Surrogate-model predictions

| Formula | Symmetry | Case | Method | Remark | Result |
|---|---|---|---|---|---|
| Ge | - | Ga_Ge-Be_Ge associate | estimated DFT-HSE06 | - | binding energy (positive if they attract) (Be_Ge(-2) + Ga_Ge(-1) → Be_Ge–Ga_Ge(-3)) -0.84 eV |
| α-quartz GeO2 | P3121 | Ni on Ge's site next to Sn on Ge's site | surrogate DFT-HSE06 | - | binding energy (positive if they attract) (Ni_Ge(-1) + Sn_Ge(0) → Ni_Ge–Sn_Ge(-1)) 0.14 eV |
| InGaZnO₄ | P2/m | S_O-Fe_Ga associate, ordered alloy | ML-estimated DFT-HSE06 | shallow levels aren't counted | transition level below conduction band (+5/+4) 2.84 eV |
| 4H-SiC | P6₃mc | Vac_C-Au_Si associate | estimated DFT-HSE06 | - | binding energy (positive if they attract) (Au_Si(-1) + v_C(+2) → Au_Si–v_C(+1)) 3.2 eV |
| zinc-blende GaAs | F-43m | Ga on As's site next to interstitial F | estimated DFT-HSE06 | - | binding energy (positive if they attract) (Ga_As(+1) + F_i(-1) → Ga_As–F_i(0)) 0.99 eV |
| wurtzite AlN | P63mc | Ge on Al's site next to P on Al's site | surrogate DFT-HSE06 | shallow levels aren't counted | transition level above valence band (-1/-3) 5.31 eV |
| ZnTe | - | Sb diffusing interstitially, charge state +1 | estimated DFT-HSE06 | - | migration barrier 0.65 eV |
| θ-Al₂O₃ | - | Ta_Al-Ag_Al associate | ML-estimated DFT-HSE06 | - | binding energy (positive if they attract) (Ag_Al(-1) + Ta_Al(+2) → Ag_Al–Ta_Al(+1)) 1.25 eV |
| cubic diamond (C) | - | Pt_C-Pt_C associate | ML-DFT-HSE06 | - | binding energy (positive if they attract) (Fermi level at the conduction band's bottom) 1.35 eV |
| Si | - | Oᵢ-Coᵢ associate | estimated DFT-HSE06 | shallow levels aren't counted | transition level above valence band (+1/0) 1.11 eV |
| garnet Y₃Al₅O₁₂ | - | Se diffusing interstitially, charge state +2 | ML-predicted DFT-HSE06 | - | migration barrier 1.17 eV |
| Rh | Fm-3m | Pd migration by the vacancy mechanism, fcc, on Rh's site, paired with a vacancy of Rh | ML-DFT-r2SCAN | - | migration barrier 1.8 eV |
| monoclinic Ga₂O₃ | - | P_O-Li_Ga associate | surrogate DFT-HSE06 | shallow levels aren't counted | transition level below conduction band (+5/+3) 2.49 eV |
| tetragonal rutile SnO₂ | - | Vac_O-Li_Sn associate | surrogate DFT-HSE06 | - | binding energy (positive if they attract) (Fermi level at mid-gap) 3.21 eV |
| anatase TiO₂ | - | Li_Ti-I_O associate | ML-DFT-HSE06 | shallow levels aren't counted | transition level above valence band (+4/+2) 1.12 eV |
| ordered Hf₀.₅Zr₀.₅O₂ | Pc | Si_Hf-Li_Zr associate, ordered alloy | ML-predicted DFT-HSE06 | - | binding energy (positive if they attract) (Li_Zr(0) + Si_Hf(0) → Li_Zr–Si_Hf(0)) 1.2 eV |
| 2H-WSe₂ | - | O_Se-Hf_W associate | surrogate DFT-HSE06 | - | binding energy (positive if they attract) (Hf_W(-2) + O_Se(0) → Hf_W–O_Se(-2)) 0.49 eV |
| bixbyite In2O3 | Ia-3 | Cu on In's site next to Si on In's site | ML-DFT-HSE06 | - | binding energy (positive if they attract) (Cu_In(-1) + Si_In(+1) → Cu_In–Si_In(0)) 0.88 eV |
| monoclinic HfO₂ | P2₁/c | Naᵢ-Feᵢ associate | ML-estimated DFT-HSE06 | - | binding energy (positive if they attract) (Fe_i(+4) + Na_i(+1) → Fe_i–Na_i(+5)) -0.61 eV |
| low quartz (SiO₂) | - | O_Si-C_Si associate | ML-estimated DFT-HSE06 | - | binding energy (positive if they attract) (between neutral defects) 1.07 eV |
| ordered zinc-blende In₀.₅Ga₀.₅As | - | Zn diffusing interstitially, charge state 0 | ML-predicted DFT-r2SCAN | - | migration barrier 0.51 eV |
| 2H-MoS₂ | - | In_Mo-Ge_Mo associate | ML-predicted DFT-HSE06 | - | binding energy (positive if they attract) (Ge_Mo(-1) + In_Mo(-2) → Ge_Mo–In_Mo(-3)) -0.48 eV |
| c-BN | - | P_N-P_B associate | estimated DFT-HSE06 | shallow levels aren't counted | transition level above valence band (0/-2) 5.56 eV |
| ZnO | - | Ru diffusing interstitially, charge state +2 | ML-estimated DFT-r2SCAN | - | migration barrier 1.56 eV |
| beta-Si₃N₄ | - | Si_N-Fe_Si associate | ML-predicted DFT-HSE06 | shallow levels aren't counted | transition level above valence band (-1/-2) 4.69 eV |
| zinc-blende Si₀.₅Ge₀.₅ | - | Nᵢ-Ga_Ge associate, ordered alloy | estimated DFT-HSE06 | - | binding energy (positive if they attract) (between neutral defects) 0.92 eV |
| MgO | Fm-3m | In on Mg's site next to interstitial C | ML-predicted DFT-HSE06 | shallow levels aren't counted | transition level above valence band (+3/+2) 1.94 eV |
| ZrO2 | P42/nmc | As migration by the interstitial mechanism, tetragonal, charge +3 | estimated DFT-r2SCAN | - | migration barrier 2.02 eV |
| wurtzite GaN | P63mc | Li on Ga's site next to interstitial Co | surrogate DFT-HSE06 | - | binding energy (positive if they attract) (between neutral defects) 5.93 eV |
| zircon-type HfSiO₄ | - | diffusion of the N_O-Vac_O complex, charge state +3 | ML-predicted DFT-r2SCAN | - | migration barrier 2.22 eV |
| CdTe | - | Ti diffusing interstitially, charge state +4 | ML-estimated DFT-HSE06 | - | migration barrier 1.4 eV |
| alpha-BeO | - | Zr_Be-Zr_Be associate | surrogate DFT-HSE06 | shallow levels aren't counted | transition level above valence band (0/-1) 8.32 eV |